# Neural-network predictions for real and hypothetical materials

crystal; symmetry; method; hole mass (in the ab plane) [m_e]
AuIrHgH6; P312; ML-r2SCAN meta-GGA; 0.68
Ra3PdSn2O9; P-3m1, No. 164; ML-r2SCAN meta-GGA; 3.6